Within ML-r2SCAN+rVV10, the Sn(100)/TaN-terminated Ta₂N(101̄1) (ε-Fe2N structure) interface (remark: this method failed a lab check) is found to have a W_adh (upper limit 2 × metal surface energy) of 1.20 J/m^2.